These calculated values have been blurred a little, so none is exact

| formula | symmetry | system | theory | remark | result |
|---|---|---|---|---|---|
| c-Si | - | nearest-neighbour pair of a single Ga atom replacing Si and one Cu atom in an interstitial position | approximate HSE06 | - | association energy for Ga_Si(-1) + Cu_i(+1) → Ga_Si–Cu_i(0) 1.1 eV |
| 4H-SiC | P63mc | B in place of one C atom next to an O interstitial | approximate HSE06 | - | binding energy (positive if they attract) (B_C(-1) + O_i(0) → B_C–O_i(-1)) 0.9 eV |
| polar orthorhombic HfO2 | - | Ti on Hf's site next to Y on Hf's site | approximate HSE06 | the host may rearrange around Ti_Hf–Y_Hf(+1) | stabilization energy of the pair in Ti_Hf(+1) + Y_Hf(0) → Ti_Hf–Y_Hf(+1) 0.44 eV |